Estimated by a model fitted to DFT

β-Ga₂O₃, Mo–Ca complex (Mo_{Ga}–Ca_{Ga}) / ML-estimated HSE06 (remark: shallow levels aren't counted) / (2+/+) CTL above the VBM 1.76 eV